# Properties predicted by machine learning for real and hypothetical materials

Crystal & Symmetry & System & Functional & Remark & Result \\
\hline
SrNbO3(010) on a NbSe3(10-1) substrate & - & - & ML-r2SCAN+rVV10 & this method failed a lab check & work of separation 1.28 J/m² \\
Co3V & #223 & - & ML-DFT-r2SCAN & - & shear modulus 97 GPa \\
Mg4Ni & P4/nbm & (110) surface & ML-DFT-r2SCAN & - & work function 3.58 eV \\
BP(110) with a VAu2 overlayer & - & - & ML-DFT-r2SCAN & - & interface energy 1.57 J/m² \\